# Approximate values from a learned model for materials that may not exist

formula	functional	remark	result
β-Al0.5In0.25Ga1.25O3/β-Al1.5Ga0.5O3 on β-Al1.25In0.25Ga0.5O3(010)	an ML model of a dielectric-dependent hybrid+SOC	this method failed a lab check	CBO (β-Al<sub>1.5</sub>Ga<sub>0.5</sub>O<sub>3</sub> − β-Al<sub>0.5</sub>In<sub>0.25</sub>Ga<sub>1.25</sub>O<sub>3</sub>) 1.32 eV
YLuO<sub>3</sub>/La<sub>0.5</sub>Bi<sub>0.5</sub>Lu<sub>0.5</sub>Y<sub>0.5</sub>O<sub>3</sub> heterostructure, pseudomorphic on LaAl<sub>0.75</sub>Sc<sub>0.25</sub>O<sub>3</sub>(001)	an ML model of a dielectric-dependent hybrid+SOC	this method failed a lab check	CBO (La<sub>0.5</sub>Bi<sub>0.5</sub>Lu<sub>0.5</sub>Y<sub>0.5</sub>O<sub>3</sub> − YLuO<sub>3</sub>) -1.96 eV
SrHfO<sub>3</sub>/Ba<sub>x</sub>Ca<sub>1−x</sub>TiO<sub>3</sub> (x = 0.5) heterostructure, pseudomorphic on NaSbO<sub>3</sub>(001)	an ML model of a dielectric-dependent hybrid+SOC	this method failed a lab check	CBO (Ba<sub>0.5</sub>Ca<sub>0.5</sub>TiO<sub>3</sub> − SrHfO<sub>3</sub>) -2.26 eV
SrTiO<sub>3</sub>/BaZrO<sub>3</sub> heterostructure, pseudomorphic on SrTiO<sub>3</sub>(001)	an ML model of a dielectric-dependent hybrid+SOC	this method failed a lab check	CBO (BaZrO<sub>3</sub> − SrTiO<sub>3</sub>) 1.18 eV
Na<sub>x</sub>Ag<sub>1−x</sub>NbO<sub>3</sub> (x = 0.5)/K<sub>x</sub>Ag<sub>1−x</sub>NbO<sub>3</sub> (x = 0.5) heterostructure, pseudomorphic on LaScO<sub>3</sub>(001)	an ML model of a dielectric-dependent hybrid+SOC	this method failed a lab check	CBO (K<sub>0.5</sub>Ag<sub>0.5</sub>NbO<sub>3</sub> − Na<sub>0.5</sub>Ag<sub>0.5</sub>NbO<sub>3</sub>) -0.09 eV
Ca0.5Pb0.5Zr0.5Sn0.5O3/CaHf0.75Ti0.25O3 on SrHf0.75Ti0.25O3(001)	an ML model of a dielectric-dependent hybrid+SOC	this method failed a lab check	CBO (CaHf<sub>0.75</sub>Ti<sub>0.25</sub>O<sub>3</sub> − Ca<sub>0.5</sub>Pb<sub>0.5</sub>Zr<sub>0.5</sub>Sn<sub>0.5</sub>O<sub>3</sub>) -0.61 eV
Ba<sub>x</sub>Pb<sub>1−x</sub>HfO<sub>3</sub> (x = 0.5)/La<sub>x</sub>Y<sub>1−x</sub>ScO<sub>3</sub> (x = 0.5) heterostructure, pseudomorphic on BaTiO<sub>3</sub>(001)	an ML model of a dielectric-dependent hybrid+SOC	this method failed a lab check	CBO (La<sub>0.5</sub>Y<sub>0.5</sub>ScO<sub>3</sub> − Ba<sub>0.5</sub>Pb<sub>0.5</sub>HfO<sub>3</sub>) 1.99 eV
LaInO<sub>3</sub>/AgNbO<sub>3</sub> heterostructure, pseudomorphic on Ba<sub>0.5</sub>Sr<sub>0.5</sub>HfO<sub>3</sub>(001)	an ML model of a dielectric-dependent hybrid+SOC	this method failed a lab check	CBO (AgNbO<sub>3</sub> − LaInO<sub>3</sub>) -1.92 eV